Calculated results with some random noise added

| formula | symmetry | system | method | remark | result |
|---|---|---|---|---|---|
| 4H-carborundum | - | vanadium-for-Si substitution neighboring a P-for-C substitution | approximate HSE | - | (+/0) donor level above the valence band 1.39 eV |
| alpha-aluminum(III) oxide | R-3c | Y_Al-La_Al pair | approximate HSE | - | (2+/+) double donor level above the valence band 0.7 eV |
| h-boron nitride | P63/mmc | H_i-Mg_B pair | approximate HSE | - | (0/2−) transition level above the valence band 4.57 eV |
| hexagonal La2O3 | P-3m1 | Al on La's site next to a vacancy of O | approximate HSE | - | (2+/+) double donor level above the valence band 4.03 eV |
| magnesium monoxide (MgO) | - | Sc_Mg-Ga_Mg pair | approximate HSE | - | (0/−) acceptor level above the valence band 6.05 eV |
| elemental silicon (Si) | - | Sb_Si-Bi_Si pair | approximate HSE | - | (+/0) donor level above the valence band 0.07 eV |
| monoclinic hafnium zirconate (HfZrO4) | Pc | Sr_Hf-Mg_Hf pair, modeled as an ordered alloy | approximate HSE | the host may rearrange around Mg_Hf–Sr_Hf(+1) | (+/0) donor level above the valence band 1.07 eV |
| aluminium nitride (AlN) | - | Ca_Al-Ca_Al pair | approximate HSE | - | (0/−) acceptor level above the valence band 1.09 eV |